Machine-learning estimates, not calculations

formula, method, remark, W_sep [J/m²]
ScAl₃C₃(0001) (P6₃/mmc) covered by Co₂AlSi₂(0001) (P3̄m1), estimated r²SCAN+rVV10, this method failed a lab check: work of separation, 1.86
Ba₂ZnAs₂(010) (Ibam) covered by MgCl₂(0001) (P3̄m1), estimated r²SCAN+rVV10, -, 0.29
ScGe(001) (Cmcm) covered by PrHg(110) (Pm3̄m), estimated r²SCAN+rVV10, -, 1.72
Ga₂O₃(101̄1) (R3̄c) covered by BaSnF₆(011̄2) (R3̄), estimated r²SCAN+rVV10, -, 1.08
Pm-3m YbHg(110) on F-43m NiMnSb(110), estimated r²SCAN+rVV10, -, 1.98
ScPdSb(100) (F4̄3m) covered by NiSb(101̄0) (P6₃/mmc), estimated r²SCAN+rVV10, this method failed a lab check: work of separation, 1.36
NdHg(110) (Pm3̄m) covered by Co(100) (Fm3̄m), estimated r²SCAN+rVV10, -, 2.9
AgInTe₂(001) (I4̄2d) covered by Nb(100) (Im3̄m), estimated r²SCAN+rVV10, this method failed a lab check: work of separation, 2.53
P6/mmm ThNi2(10-11) on P4/mmm TaRu(110), estimated r²SCAN+rVV10, -, 3.89
P-3m1 TiTe2(0001) on R-3 MgPSe3(0001), estimated r²SCAN+rVV10, this method failed a lab check: work of separation, 0.28
SrNiF₆(112̄0) (R3̄m) covered by Pt₃Te₄(0001) (R3̄m), estimated r²SCAN+rVV10, this method failed a lab check: work of separation, 0.63
Ag(001) coating on TiO₂(001) (brookite type), estimated r²SCAN+rVV10, this method failed a lab check: a work of adhesion's change between two substrates, 0.73